KInAg2Te3 -> ML-estimated thermal conductivity: 0.290 W/(m K)

Pr2MnFe2 -> ML-estimated mean atomic volume: 20.7 Å³

In3As2.45P0.55 -> ML-estimated energy gap: 0.51 electron-volts

K3WO3N -> ML-estimated enthalpy of formation: -1.81 eV/atom

Ba8Cu1.8Ge44.2 (space group Pm-3n) -> ML-estimated cell parameter a: 13.40 Å

SrLi2SiSe4 -> ML-estimated energy gap: 3.1 electron-volts

OCl (F-43m) -> ML-estimated thermal conductivity: 2.73 W/(m K)

Co2B2Ir -> ML-estimated shear modulus: 101 GPa

AlGeH9C3Cl2O -> ML-estimated mean atomic volume: 12.88 Å³

Cd3SbSe4Cl -> ML-estimated energy gap: 1.9 electron-volts

Sm2BaO4 -> ML-estimated thermal conductivity: 1.34 W/(m K)

Zr2.86N1.96O2.04 -> ML-estimated compression modulus: 200 GPa